Estimates for ideal, clean interfaces

estimated r2SCAN+rVV10 gives bcc Na(100)/tetragonal CuAu(001) an interfacial work of separation of 1.4 J m⁻².

estimated r2SCAN+rVV10 predicts that P213 RhSi(100) on Im-3m Nb(100) has an interfacial work of separation of 4.2 J m⁻².

estimated r2SCAN+rVV10 gives tetragonal MnIr(110)/rhombohedral Zr3O(10-11) an interfacial work of separation of 3.9 J m⁻².

estimated r2SCAN+rVV10 predicts that hexagonal CuScO2(11-22)/cubic Si(110) has an interfacial work of separation of 2 J m⁻².

estimated r2SCAN+rVV10 gives orthorhombic Cr3C2(001)/tetragonal Hf3Ge(100) an interfacial work of separation of 4.4 J m⁻².

estimated r2SCAN+rVV10 predicts that cubic TiIr3(100)/tetragonal PaAs2(001) has an interfacial work of separation of 4.6 J m⁻².

estimated r2SCAN+rVV10 gives tetragonal Pd4S(110)/fcc Au(111) an interfacial work of separation of 2.6 J m⁻².

estimated r2SCAN+rVV10 predicts that brownmillerite Ba2In2O5(100)/cubic NaBr(100) has an interfacial work of separation of 0.6 J m⁻².

estimated r2SCAN+rVV10 gives Ca(001) on Sc2Si2O7(110) (thortveitite structure) (remark: this method failed a lab check: a work of adhesion's change between two substrates) an interfacial work of separation of 1 J m⁻².

estimated r2SCAN+rVV10 predicts that I4/mmm In(110) on I4/mmm Ca4As2O(101) (remark: this method failed a lab check: work of separation) has an interfacial work of separation of 1 J m⁻².

estimated r2SCAN+rVV10 predicts that hexagonal Hf3Al3C5(0001)/trigonal Ti6O(0001) has an interfacial work of separation of 3.3 J m⁻².

estimated r2SCAN+rVV10 gives tetragonal NbTe4(110)/cubic Si(110) (remark: this method failed a lab check: work of separation) an interfacial work of separation of 1.2 J m⁻².